Estimates, from a fitted model

Recall that the ML-estimated formation enthalpy of ErAu3 (Pmmn) is -0.65 eV/at..

Recall that the ML-estimated formation enthalpy of LuRh5 is -0.38 eV/at..

Recall that the ML-estimated formation enthalpy of GdO3Rh is -2.68 eV/at..

Recall that the ML-estimated formation enthalpy of TcO4 is -1.11 eV/at..

Recall that the ML-estimated formation enthalpy of SrCdO2 is -2.23 eV/at..

Recall that the ML-estimated formation enthalpy of Mg3Al2C is -0.07 eV/at..

Recall that the ML-estimated formation enthalpy of Rb2NaCeCl6 is -2.44 eV/at..

Recall that the ML-estimated formation enthalpy of LiRe2Ag3O8 (P-3m1) is -1.31 eV/at..

Recall that the ML-estimated formation enthalpy of Fe2SiO5 is -2.13 eV/at..

Recall that the ML-estimated formation enthalpy of BiS0.1Se0.9I (Pnma) is -0.38 eV/at..